Within ML-DFT (r2SCAN), orthorhombic LaRe2B2 (Fddd) is found to have a T_lum (film thickness 10 nm) of 21.8 %.
orthorhombic SrYPd2In4 (Amm2) was studied in ML-DFT (r2SCAN), where its T_lum (film thickness 10 nm) equals 24.7 %.
Within ML-DFT (r2SCAN), tetragonal PdAg4 (I4/mmm) is found to have a T_lum (film thickness 10 nm) of 44.8 %.
Within ML-DFT (r2SCAN), cubic Sc4GeSe3 (Pm-3m) is found to have a T_lum (film thickness 10 nm) of 44.4 %.
rhombohedral Sc2AuZn16 (R3m) was studied in ML-DFT (r2SCAN), where its T_lum (film thickness 10 nm) equals 17.7 %.
orthorhombic Rh5Pt4Au (Immm) was studied in ML-DFT (r2SCAN), where its T_lum (film thickness 10 nm) equals 14.6 %.
rhombohedral La2Ru3Ni (R-3m) was studied in ML-DFT (r2SCAN), where its T_lum (film thickness 10 nm) equals 17.1 %.
rhombohedral Mn2SiTe (R-3m) was studied in ML-r2SCAN+rVV10, where its T_lum (film thickness 10 nm) equals 33.3 %.
Within ML-DFT (r2SCAN), Ti16V7Zn3Al6 (Fm-3m) is found to have a T_lum (film thickness 10 nm) of 19.7 %.
tetragonal Sm5Ir2Tl (I4/mcm) was studied in ML-DFT (r2SCAN), where its T_lum (film thickness 10 nm) equals 25.8 %.
monoclinic LaRuGe2 (P21/m) was studied in ML-DFT (r2SCAN), where its T_lum (film thickness 10 nm) equals 28.8 %.
rhombohedral Sc3P2Al7 (R-3m) was studied in ML-DFT (r2SCAN), where its T_lum (film thickness 10 nm) equals 15.4 %.
orthorhombic Zr3NiZn3 (Cmcm) was studied in ML-DFT (r2SCAN), where its T_lum (film thickness 10 nm) equals 27.6 %.
cubic Hf14Zr21Ge5C16N24 (Fm-3m) was studied in ML-DFT (r2SCAN), where its T_lum (film thickness 10 nm) equals 47.5 %.
Within ML-DFT (r2SCAN), La3O9Al2 (Immm) is found to have a T_lum (film thickness 10 nm) of 93 %.
Within ML-DFT (r2SCAN), cubic Ta3IrAl2C (Fd-3m) is found to have a T_lum (film thickness 10 nm) of 23.1 %.
Mg4F5Ge (P4/mmm) was studied in ML-DFT (r2SCAN), where its T_lum (film thickness 10 nm) equals 76.0 %.
Within ML-DFT (r2SCAN), orthorhombic PdAs2 (Pnnm) is found to have a T_lum (film thickness 10 nm) of 14.9 %.
Within ML-DFT (r2SCAN), orthorhombic Sr2Ag5Al5 (Amm2) is found to have a T_lum (film thickness 10 nm) of 20.3 %.
Within ML-DFT (r2SCAN), Au2SnAs (R-3m) is found to have a T_lum (film thickness 10 nm) of 15.4 %.
Within ML-DFT (r2SCAN), trigonal RhTi3Al2 (P-3m1) is found to have a T_lum (film thickness 10 nm) of 21.7 %.
Within ML-DFT (r2SCAN), MgNb2Au2 (I4/mmm) is found to have a T_lum (film thickness 10 nm) of 19.8 %.
Within ML-DFT (r2SCAN), triclinic Mo9Si (P-1) is found to have a T_lum (film thickness 10 nm) of 12.9 %.
Ce3Pt8Sb (R3m) was studied in ML-DFT (r2SCAN), where its T_lum (film thickness 10 nm) equals 18.2 %.
Within ML-DFT (r2SCAN), monoclinic Ni2Zn5 (C2/c) is found to have a T_lum (film thickness 10 nm) of 27.6 %.
tetragonal CoAuZn5 (P4/mmm) was studied in ML-DFT (r2SCAN), where its T_lum (film thickness 10 nm) equals 20.7 %.
Within ML-DFT (r2SCAN), trigonal Ta2CrNiSb2Au2 (P3m1) is found to have a T_lum (film thickness 10 nm) of 21.6 %.
Within ML-DFT (r2SCAN), SrCs2Si2 (P21/m) is found to have a T_lum (film thickness 10 nm) of 47.7 %.
tetragonal La2RuPt3Ga4 (P-4m2) was studied in ML-DFT (r2SCAN), where its T_lum (film thickness 10 nm) equals 25.5 %.
IrHfAg4 (F-43m) was studied in ML-DFT (r2SCAN), where its T_lum (film thickness 10 nm) equals 23.2 %.
Within ML-r2SCAN+rVV10, tetragonal Ba2TiV7In14Bi8 (I-4) is found to have a T_lum (film thickness 10 nm) of 17.7 %.
Within ML-DFT (r2SCAN), orthorhombic Sr2Ga2Sn (Immm) is found to have a T_lum (film thickness 10 nm) of 25.8 %.